{"formula": "Sr₂V₃O₈", "sg": "C2/m", "case": "one strontium and one vanadium atom with their lattice sites swapped, charge: 0", "xc": "ML-r2SCAN+U", "formation energy of a pair of neighbouring anti-site defects [eV]": 3.11}
{"formula": "CoIr", "sg": "P213", "case": "Co and Ir on each other's sites, charge: 0", "xc": "ML-r²SCAN", "formation energy of a pair of neighbouring anti-site defects [eV]": 0.16}
{"formula": "ordered Sc₀.₂₅Al₀.₇₅N", "sg": "Cm", "case": "one aluminum and one scandium atom with their lattice sites swapped, charge: 0", "xc": "ML-r²SCAN", "formation energy of a pair of neighbouring anti-site defects [eV]": -0.77}
{"formula": "Sc₃Ta₆Si₃Sn₂Pd₃", "sg": "P6̄2m", "case": "one palladium and one silicon atom with their lattice sites swapped, charge: 0", "xc": "ML-r²SCAN", "formation energy of a pair of neighbouring anti-site defects [eV]": 1.19}
{"formula": "double perovskite Ba₂NiWO₆", "case": "one nickel and one tungsten atom with their lattice sites swapped, charge: 0", "xc": "ML-r2SCAN+U", "formation energy of a pair of neighbouring anti-site defects [eV]": 3.75}
{"formula": "CuSi₂", "sg": "Fddd", "case": "one silicon and one copper atom with their lattice sites swapped, charge: 0", "xc": "ML-r²SCAN", "formation energy of a pair of neighbouring anti-site defects [eV]": 1.29}
{"formula": "Ta₄AgB₆", "sg": "Cmmm", "case": "one silver and one tantalum atom with their lattice sites swapped, charge: 0", "xc": "ML-r²SCAN", "formation energy of a pair of neighbouring anti-site defects [eV]": 3.27}
{"formula": "Mg₃Ru₂O₇", "sg": "I4/mmm", "case": "one ruthenium and one magnesium atom with their lattice sites swapped, charge: 0", "xc": "ML-r²SCAN", "formation energy of a pair of neighbouring anti-site defects [eV]": 1.02}
{"formula": "NiCuSn₂", "sg": "Pmma", "case": "one copper and one tin atom with their lattice sites swapped, charge: 0", "xc": "ML-r²SCAN", "formation energy of a pair of neighbouring anti-site defects [eV]": 1.45}
{"formula": "AgScO₂", "sg": "P6₃/mmc", "case": "one scandium and one silver atom with their lattice sites swapped, charge: 0", "xc": "ML-r²SCAN", "formation energy of a pair of neighbouring anti-site defects [eV]": 5.39}
{"formula": "apatite-type Ba₅(PO₄)₃F", "case": "one fluorine and one oxygen atom with their lattice sites swapped, charge: 0", "xc": "ML-r²SCAN", "formation energy of a pair of neighbouring anti-site defects [eV]": 2.92}
{"formula": "Fe21Al2B6", "sg": "Fm-3m", "case": "Al and B on each other's sites, charge: 0", "xc": "ML-r²SCAN", "formation energy of a pair of neighbouring anti-site defects [eV]": 1.11}